# ML estimates for possibly hypothetical materials

Calculations on Ba5LuRu3O14 in #12 with ML-hybrid DFT (HSE06) yield an electronic dielectric constant of 5.4.
With ML-DFT (r2SCAN), we obtain for KNaNi2O4 in P1 an electronic dielectric constant of 4.7.